Predictions of a model fitted to DFT for materials that may not exist (not first-principles results):

Compound; Space group; System; Method; Remark; Result
tetragonal Zr3GeO8(103)/orthorhombic GeSe(100) interface; -; -; ML-r2SCAN+rVV10; this method failed a lab check; work of separation 0.8 J/m^2
SrYTe2F; P4/mmm; -; ML-r2SCAN+rVV10; -; predicted Eg 0.7 eV
BaSbAsS6 (0001); P-31m; from the bulk band edges; ML-hybrid DFT (HSE06); -; ionization potential 4.5 eV
a-HfO2/crystalline Ni3Ir interface, with 7 O/nm² at the interface; -; -; ML-DFT (r2SCAN); "a learned potential made the glass; this method failed a lab check"; eWF 5.8 eV